# Values estimated by a neural network for known or invented materials

[ML-r2SCANh] Hf2Be8Si5Ge5O32 (space group Cmm2, No. 35): estimated electronic band gap = 5.66 eV
[ML-r2SCAN+rVV10] Bi2Se3 monolayer/Sb (01-12) interface: Wad (unrelaxed) = 0.34 J/m^2
[ML-HSE06+SOC] Al0.0625Ga0.9375As0.125Sb0.875/GaSb on In0.875Ga0.125As(110) (remark: this method failed a lab check): hole barrier from the first layer into the second layer = -0.13 eV
[ML-HSE06 hybrid DFT] C5H5O2Br3 (space group P21/m, No. 11): estimated electronic band gap = 4.45 eV
[ML-r2SCAN+rVV10 with HSE06 band edges] Sr2GaSiP (space group P21/m, No. 11), Dy_Sr defect, Δμ at the growth limit of lowest defect ΔHf (remark: further charges may be stable): formation energy with the Fermi level at midgap = 0.78 eV
[ML-r2SCAN+U+rVV10] Cs2CoI4 (space group P21/m, No. 11): electron effective mass m* = 24.0 m0
[ML-HSE06 hybrid DFT] Ca2Ge2TeAsP4 (space group P-1, No. 2): estimated electronic band gap = 0.68 eV
[ML-HSE06 hybrid DFT] CsRa3TaSi3O12 (space group R-3c, No. 167): estimated electronic band gap = 5.57 eV
[ML-r2SCAN meta-GGA] Sc2InRhS6 (space group P21/c, No. 14): hole mass = 1.30 m0
[ML-r2SCAN+D3] As50Sb14Te36 glass (remark: a learned potential made the glass): estimated bandgap energy with band tails omitted = 1.03 eV
[ML-r2SCAN meta-GGA] Zr5Ge4(30-2) surface (space group P21/c, No. 14): surface formation energy = 1.77 J/m^2
[ML-r2SCAN+U+rVV10] B2CoO3(SeO4) (space group Pbcm, No. 57), (010) face, from the bulk band edges: IP = 7.21 eV
[ML-HSE06+SOC] interface of InP with In0.0625Ga0.9375P0.25Sb0.75 on InP(001) (remark: this method failed a lab check): hole barrier from the first layer into the second layer = -1.00 eV
[ML-r2SCAN+rVV10] Si0.38Al0.37Zr0.25OxNy glass (N/(N+O) = 0.3) (remark: a learned potential made the glass): dens. = 3.64 g/cm³
[ML-r2SCAN+rVV10] C12H13Cl3Rh (space group P21, No. 4): electron effective mass m* = 12.8 m0
[ML-r2SCAN+rVV10] Ge7Se9Te84 glass (remark: a learned potential made the glass): elastic modulus (E) = 18.6 GPa